| Formula | Space group | Functional | Electronic permittivity |
|---|---|---|---|
| O3 Ra1 Zr1 | I4/mcm | ML-r²SCAN | 4.6 |